ML estimates for real and hypothetical materials (not first-principles results)

crystal & symmetry & case & method & result \\
\hline
Sn$_2$V$_9$Se$_{16}$ & P$\bar{1}$, #2 & (001) face & ML-r2SCAN meta-GGA & adsorption energy of OH by r2SCAN 0.20 eV \\
MnV2O6 & P-1 & (010) surface & an ML model of the study of adsorption in HSE06 (starting from r2SCAN's structures) & adsorption energy of NH3 by HSE06 -0.88 eV \\
Pd$_2$NbAl$_2$ & R$\bar{3}$m, #166 & (11$\bar{2}$0) face & ML-RPBE & adsorption energy of N by RPBE -1.28 eV \\
Ti$_3$TcC$_4$ & R$\bar{3}$m, #166 & (11$\bar{2}$3) face & ML-r2SCAN meta-GGA & adsorption energy of H by r2SCAN -0.40 eV \\